{"compound": "B6HfO18Sr7", "space_group": "R-3, rhombohedral", "system": "W on the Hf site", "method": "ML-r²SCAN with HSE06 band edges", "remark": "further charges may be stable", "charge-state transition level (1+/0) referenced to the VBM [eV]": 3.26}